Predictions of a model fitted to DFT for known or invented materials (not first-principles results)

crystal  space group  method  plasma energy ħω_p [eV]
Mg2Ga4Te3Pd5Rh  Pm  ML-r²SCAN  3.72
HfNiGeAs  P4/nmm  ML-r²SCAN  4.06
Cu1 Ni1 W2  Pbcm, orthorhombic  ML-r²SCAN  4.41
Ga1 Rh3 Y3  Cmcm, orthorhombic  ML-r²SCAN  3.09
Ge4 V3 Zr2  P2₁/c, monoclinic  ML-r²SCAN  2.32
La2 Mg1 N1 Sr1  P4/mmm, tetragonal  ML-r²SCAN+rVV10  3.02
Hg1 Na2 Pb1  F-43m, cubic  ML-r²SCAN  2.59
Sn2 Ta1 Ti5  I4/mmm, tetragonal  ML-r²SCAN  2.67
Ni1 Zn2  Cmm2, orthorhombic  ML-r²SCAN  5.51
Al1 Cu4 O2 Zn3  P-4m2, tetragonal  ML-r²SCAN  5.14
Cu2MoPdAl4  R-3m  ML-r²SCAN  4.62
Bi1 P1 Pt1  P2₁/c, monoclinic  ML-r²SCAN  1.96